Estimated by a model fitted to DFT

I4/m Nb5Te4(110) on P6322 Ni3N(10-11) was studied in ML-predicted r2SCAN+rVV10, where its work of interfacial separation equals 2.26 J/m2. Within ML-predicted r2SCAN+rVV10, the I4_1md NbP(001)/I4/mmm OsAl2(001) interface (remark: this method failed a lab check: work of separation) is found to have a work of interfacial separation of 3.63 J/m2. Within ML-predicted r2SCAN+rVV10, the Pnma ZrPtGe(101)/P-3m1 Ta2C(10-10) interface is found to have a work of interfacial separation of 4.34 J/m2. Within ML-predicted r2SCAN+rVV10, the Fd-3m HfMo2(100)/P-3m1 CaMg2As2(0001) interface (remark: this method failed a lab check: work of separation) is found to have a work of interfacial separation of 2.38 J/m2. Within ML-predicted r2SCAN+rVV10, P4132 Nb3Al2C(100) on Pm-3n Mo3Si(110) is found to have a work of interfacial separation of 4.59 J/m2. Within ML-predicted r2SCAN+rVV10, the Cmc2_1 MoP2(010)/P6_3/mcm Nb5N6(10-12) interface is found to have a work of interfacial separation of 1.39 J/m2. P6/mmm HfB2(10-11) on P63/mmc Nb4AlC3(0001) was studied in ML-predicted r2SCAN+rVV10, where its work of interfacial separation equals 4.45 J/m2. Within ML-predicted r2SCAN+rVV10, the P6_3/mmc PtSb(10-10)/Im-3m Na(110) interface is found to have a work of interfacial separation of 1.35 J/m2. Pm-3m Sr3SnO(110) on I-42m V3S(101) was studied in ML-predicted r2SCAN+rVV10, where its work of interfacial separation equals 1.34 J/m2. Within ML-predicted r2SCAN+rVV10, the P-3m1 BaMg2Bi2(0001)/I-42d MgGeAs2(110) interface is found to have a work of interfacial separation of 0.72 J/m2. the F-43m LiZnP(110)/Fm-3m Rb2Se(111) interface was studied in ML-predicted r2SCAN+rVV10, where its work of interfacial separation equals 0.35 J/m2. the P6_3/mmc Ru(10-10)/Fm-3m Pd(110) interface was studied in ML-predicted r2SCAN+rVV10, where its work of interfacial separation equals 4.31 J/m2. the P6_3/mmc Ti3Al(10-10)/Pm-3m AuZn(110) interface was studied in ML-predicted r2SCAN+rVV10, where its work of interfacial separation equals 3.34 J/m2. Within ML-predicted r2SCAN+rVV10, the I4/m Ti4O5(100)/Fm-3m Rh(100) interface is found to have a work of interfacial separation of 4.22 J/m2. the Pnma HfSi(210)/P4_2/nmc ZrO2(001) interface was studied in ML-predicted r2SCAN+rVV10 (remark: this method failed a lab check: work of separation), where its work of interfacial separation equals 1.83 J/m2. the Pa-3 CuS2(110)/Cmcm FeAl6(001) interface was studied in ML-predicted r2SCAN+rVV10, where its work of interfacial separation equals 2.95 J/m2.